Estimated by a model fitted to DFT

HfO2 [Pca21], Ti on Hf's site next to interstitial Ni | ML-estimated HSE06 | binding energy (positive if they attract) (Ti_Hf(0) + Ni_i(+3) → Ti_Hf–Ni_i(+3)) 0.56 eV